Neural-network predictions for real and hypothetical materials (not calculations):

[ML-r2SCAN] amorphous Al56Si30Y14 oxide (remark: a learned potential made the glass): estimated electronic gap counting tail states = 4.45 eV
[ML-r2SCAN] a-Sc2O3–SiO2–Y2O3 (34.6 mol% Sc2O3, 46.2 mol% SiO2, 19.2 mol% Y2O3) (remark: a learned potential made the glass): estimated electronic gap counting tail states = 4.33 eV
[ML-r2SCAN] a-Si0.62Al0.26Y0.12O0.98N0.55 (remark: a learned potential made the glass): estimated electronic gap counting tail states = 3.53 eV
[ML-HSE06] a-Ga0.5Y0.27La0.23O0.78N0.48 (remark: a learned potential made the glass): estimated electronic gap counting tail states = 3.38 eV
[ML-r2SCAN] a-Si0.57Y0.33Sr0.1O1.39N0.23 (remark: a learned potential made the glass): estimated electronic gap counting tail states = 3.86 eV
[ML-r2SCAN] amorphous Si72Ta28 oxide (remark: a learned potential made the glass): estimated electronic gap counting tail states = 4.21 eV
[ML-r2SCAN] amorphous Ta69As31 oxynitride with 20% N (remark: a learned potential made the glass): estimated electronic gap counting tail states = 2.67 eV
[ML-HSE06] a-As19Sb19Se62 (at.%) (remark: a learned potential made the glass): estimated electronic band gap ignoring tail states = 1.92 eV
[ML-HSE06] a-Y2O3–SiO2–La2O3 (50.4 mol% Y2O3, 42.5 mol% SiO2, 7.1 mol% La2O3) (remark: a learned potential made the glass): estimated electronic gap counting tail states = 5.35 eV
[ML-r2SCAN] a-SiO2–TiO2–Y2O3 (65.3 mol% SiO2, 29.5 mol% TiO2, 5.3 mol% Y2O3) (remark: a learned potential made the glass): estimated electronic gap counting tail states = 3.35 eV
[ML-r2SCAN+D3] amorphous Sb49Te51 (remark: a learned potential made the glass): estimated electronic band gap ignoring tail states = 0.94 eV
[ML-HSE06] a-Si0.74Sc0.14Y0.08Ti0.04ON0.59 (remark: a learned potential made the glass): estimated electronic gap counting tail states = 3.76 eV
[ML-r2SCAN] amorphous Si92Mg8 oxynitride with 27% N (remark: a learned potential made the glass): estimated electronic gap counting tail states = 3.76 eV
[ML-r2SCAN] a-Si0.71Al0.17Sr0.12O1.59N0.14 (remark: a learned potential made the glass): estimated electronic gap counting tail states = 4.00 eV
[ML-HSE06] amorphous Si92Sr8 oxide (remark: a learned potential made the glass): estimated electronic gap counting tail states = 5.65 eV
[ML-r2SCAN] a-SiO2–Al2O3–MgO (55.8 mol% SiO2, 16.3 mol% Al2O3, 27.9 mol% MgO) (remark: a learned potential made the glass): estimated electronic gap counting tail states = 4.34 eV
[ML-r2SCAN] a-La0.41Si0.4Sc0.19O1.02N0.46 (remark: a learned potential made the glass): estimated electronic gap counting tail states = 3.09 eV
[ML-r2SCAN] a-Si0.76Sc0.24O1.17N0.48 (remark: a learned potential made the glass): estimated electronic gap counting tail states = 3.24 eV
[ML-HSE06] a-Ge2Si1As3Se94 (at.%) (remark: a learned potential made the glass): estimated electronic band gap ignoring tail states = 2.24 eV
[ML-r2SCAN+D3] a-Ge35Si27Se38 (at.%) (remark: a learned potential made the glass): estimated electronic band gap ignoring tail states = 1.45 eV
[ML-r2SCAN] a-Si0.6Sr0.4O1.05N0.37 (remark: a learned potential made the glass): estimated electronic gap counting tail states = 3.30 eV
[ML-HSE06] amorphous Se70Al28Y2 oxynitride with 17% N (remark: a learned potential made the glass): estimated electronic gap counting tail states = 3.74 eV
[ML-r2SCAN+D3] a-Ga8Si31Te61 (at.%) (remark: a learned potential made the glass): estimated electronic band gap ignoring tail states = 1.36 eV
[ML-HSE06] amorphous As71Al29 oxide (remark: a learned potential made the glass): estimated electronic gap counting tail states = 4.65 eV